These calculated values have been blurred a little, so none is exact.

As for a nearest-neighbor V_B–Al_B pair in h-boron nitride (P6₃/mmc, No. 194) (remark: v_B can rearrange into a lower defect), the association energy (> 0 is attractive) for (Al_B–V_B)¹⁻ from Al_B⁰ + V_B¹⁻ with approximate DFT (r2SCAN) comes out at 1.14 eV.
For the association energy (> 0 is attractive) for n-type limit, E_F = E_c of a nearest-neighbor Y_Hf–Si_Hf pair in hafnium(IV) oxide (HfO₂) (Pca2₁, No. 29), approximate hybrid DFT (HSE06) yields about 0.0 eV.
The value we adopt for the approximate hybrid DFT (HSE06) association energy (> 0 is attractive) for n-type limit, E_F = E_c of a nearest-neighbor V_Ga–Cd_Ga pair in α-gallium mononitride (remark: Cd_Ga–v_Ga(-4) may not be converged; Cd_Ga–v_Ga can rearrange into a lower defect) is about -1.92 eV.
With approximate hybrid DFT (HSE06), the association energy (> 0 is attractive) for (Ge_Si–N_Si)¹⁻ from Ge_Si⁰ + N_Si¹⁻ for a nearest-neighbor N_Si–Ge_Si pair in diamond cubic elemental silicon (Fd3̄m, No. 227) is about 0.2 eV.
For a nearest-neighbor Mg_Al–Ge_Al pair in w-aluminium nitride, we find the approximate PBE0 association energy (> 0 is attractive) for (Ge_Al–Mg_Al)¹⁺ from Ge_Al¹⁺ + Mg_Al⁰ to be 0.08 eV.
Within approximate hybrid DFT (HSE06), the association energy (> 0 is attractive) for (Be_C–V_C)¹⁻ from Be_C¹⁻ + V_C⁰ for a nearest-neighbor V_C–Be_C pair in carbon (C) (Fd3̄m, No. 227) comes to 4.67 eV.
The approximate hybrid DFT (HSE06) data give the association energy (> 0 is attractive) for Fermi level at the host's own trapped hole's level for Lu on Hf's site next to Zr on Hf's site in monoclinic HfO2 (P21/c) as about 0.26 eV.
